{"compound": "TiZr2Sr5O8", "space_group": "R-3m", "method": "ML-r2SCAN", "compression modulus [GPa]": 121}
{"compound": "Pd3Ir2Al3Ba10O30", "space_group": "P31m", "method": "ML-r2SCAN", "E_form [eV/atom]": -2.18}